formula & functional & ideal work of separation (unrelaxed) [J m⁻²] \\
\hline
MoTe₂ monolayer in contact with CoSi₂(110) & ML-r2SCAN+rVV10 & 0.82 \\